Within ML-r2SCAN meta-GGA, Sr2Nb2Cu3As2O13 (P-1, no. 2) (temperature: 300 K) is found to have a C_V of 2.42 MJ/(m³ K).

Lu2Au2Ge (Pm) was studied in ML-r2SCAN meta-GGA, where its density of states at the Fermi level equals 0.271 per eV per atom.

The (213) facet of Sc4Si2O7S3 (I4_1/amd, no. 141) was studied in ML-r2SCAN meta-GGA, where its estimated surface electronic gap equals 1.97 eV.

ZrGeF6 (P2/c) was studied in ML-r2SCAN+rVV10, where its elastic tensor component C11 equals 78 GPa.

Ca2MgAl2 (Aem2, no. 39) was studied in ML-r2SCAN meta-GGA, where its elastic tensor component C66 equals 34.9 GPa.

Rb2Ag3Cl5 (C2/m) was studied in ML-r2SCAN+rVV10 and r2SCAN, where its sum of infrared (IR) band intensities equals 855 km/mol.

SeF2 (P21/m) was studied in ML-r2SCAN and r2SCAN+rVV10, where its birefringence equals 0.392.

Within ML-r2SCAN meta-GGA, Sr2Ni2B3Rh2C (Cm) is found to have a smallest principal Drude plasma energy ħω_p of 2.02 eV.